Estimates from a network trained on simulations for real and hypothetical materials (not first-principles results):

Task: estimate the ML-r²SCAN result for Ba4InAu3 (Pmm2).
Answer: color coordinate L* 73.4

Q: What does ML-r²SCAN give for Cu3Pt3Se2O4 (P4/mmm, tetragonal)?
A: The color coordinate L* is 65.5.

Q: What does ML-r²SCAN give for CaAsN (P21/m, monoclinic)?
A: The color coordinate L* is 66.7.

Task: estimate the ML-r²SCAN result for Ba3MgIn4Au5 (Cm).
Answer: color coordinate L* 79.3